Estimates for ideal, clean interfaces

Compound, Functional, Remark, Work of separation [J/m²]
Ni3Se2(10-11)/ThN(100) junction, surrogate r2SCAN+rVV10, -, 2.04
Nb(110) on CeO2(111) (fluorite structure), surrogate r2SCAN+rVV10, this method failed a lab check: a work of adhesion's change between two substrates, 3
P6222 NbSi2(10-10) on Pm-3m Ba3SnO(110), surrogate r2SCAN+rVV10, -, 1.57
TiW(100) [bcc (100)]/CuSe2(101) junction, surrogate r2SCAN+rVV10, -, 4.64
Pd(001) on NbC(110) (rock salt structure), surrogate r2SCAN+rVV10, "this method has passed no lab check, and failed one on pairs that react", 4.11
V6Si5(110)/Li(111) junction, surrogate r2SCAN+rVV10, -, 2.14
NiAl(110) on VN(110) (rock salt structure), surrogate r2SCAN+rVV10, "this method has passed no lab check, and failed one on pairs that react", 3.13
HoTe(100)/GaO2H(100) junction, surrogate r2SCAN+rVV10, this method failed a lab check: work of separation, 0.74
Ir4Si5(001)/TlAlF4(001) junction, surrogate r2SCAN+rVV10, this method failed a lab check: work of separation, 0.42
Zr3Te(100)/TlBr(100) junction, surrogate r2SCAN+rVV10, this method failed a lab check: work of separation, 1.18
R-3c InF3(0001) on R-3m CdCl2(0001), surrogate r2SCAN+rVV10, -, 0.15
WB2(0001)/NaCl(110) junction, surrogate r2SCAN+rVV10, this method failed a lab check: work of separation, 0.78
BaNbO3(100)/YMg(110) junction, surrogate r2SCAN+rVV10, -, 1.81
Fd-3m Ge(110) on C2/m Sb2AsS2(20-1), surrogate r2SCAN+rVV10, -, 0.62
NbO(100)/Pd(100) junction, surrogate r2SCAN+rVV10, -, 4.52
ScNi2(110)/Ti5Si4(001) junction, surrogate r2SCAN+rVV10, -, 4.17
TiH2(112)/TiO(20-1) junction, surrogate r2SCAN+rVV10, -, 2.62
YGe(001)/HfMo2(100) junction, surrogate r2SCAN+rVV10, -, 3.16
CuAl2(101)/Pt2Ge(11-21) junction, surrogate r2SCAN+rVV10, -, 3.24
PdSi(101)/YB4(100) junction, surrogate r2SCAN+rVV10, -, 2.49
ScPt(110)/TlI(111) junction, surrogate r2SCAN+rVV10, this method failed a lab check: work of separation, 0.76
Pm-3m BaMoO3(100) on I-4 Ni3P(110), surrogate r2SCAN+rVV10, -, 1.85
Pnma NiGe(001) on Im-3m Cr(100), surrogate r2SCAN+rVV10, -, 3.29
P63/mmc Nb2GaC(0001) on P-3m1 PtSe2(0001), surrogate r2SCAN+rVV10, -, 2.39